Estimates from a network trained on simulations for real and hypothetical materials (not calculations)

Ga2P2HF (space group Pmn21)
functional: ML-r²SCAN+rVV10
rigidity modulus: 20.7 GPa

amorphous Ag–Ge–Sb–Se (19 at.% Ag, 30 at.% Ge, 13 at.% Sb and 38 at.% Se)
functional: ML-r²SCAN+rVV10
remark: a learned potential made the glass
ΔE$_{form}$: -0.06 eV per atom

a-SiO$_2$/(Gd,Pr)O$_x$/a-HfO$_2$ (Gd:Pr = 75:25 in the interlayer)
functional: ML-r2SCAN
remark: a learned potential made the glass; this method failed a lab check; the HfO2 is largely crystalline
V$_{th}$ shift: -0.496 V

Ag$_3$Au$_4$Mg$_2$ (space group C2/m, monoclinic)
functional: ML-r2SCAN
plasma frequency: 7.39 eV

amorphous Si–Te–Se (21 at.% Si, 45 at.% Te and 34 at.% Se)
functional: ML-HSE06
remark: a learned potential made the glass
estimated energy gap excluding band tails: 1.85 eV

Au(001) bonded to LaGaO$_3$(100) (orthorhombic perovskite type)
functional: ML-r²SCAN+rVV10 with HSE06 band edges
φ$_{Bn}$: 2.49 eV

amorphous In–Te–Se (16 at.% In, 54 at.% Te and 30 at.% Se)
functional: ML-r²SCAN+rVV10
remark: a learned potential made the glass
density (d): 5.57 g/cm³

amorphous La-Si-O-N (cation ratio La:Si = 52:48, N/(N+O) = 0.36)
functional: an ML model of a learned potential
mass per unit volume: 4.95 g/cm³

Pb$_2$OS (space group R3m, rhombohedral), S–O antisite pair, charge: 0
functional: ML-r²SCAN+rVV10
formation energy of a close antisite pair: 1.08 eV

amorphous Ti–Ge–Te (36 at.% Ti, 32 at.% Ge and 32 at.% Te)
functional: ML-r²SCAN with HSE06's shift
remark: a learned potential made the glass; this method failed a lab check
estimated optical gap E$_{opt}$ from Tauc extrapolation: 1.55 eV

Y0.5Bi0.5ScO3/KNbO3 on BiScO3(001)
functional: an ML model of a dielectric-dependent hybrid + SOC
remark: this method failed a lab check
valence band offset of Y$_{0.5}$Bi$_{0.5}$ScO$_3$ with respect to KNbO$_3$: 0.62 eV

amorphous Al0.7Sn0.3O1.2N0.3 on Si
functional: ML-r²SCAN with hybrid band edges
remark: a learned potential made the glass; this method failed a lab check
electron tunneling barrier: -0.07 eV